Within ML-r2SCAN+rVV10, Sc2O2(SO3) [P-1] is found to have a shear modulus G of 46.1 GPa.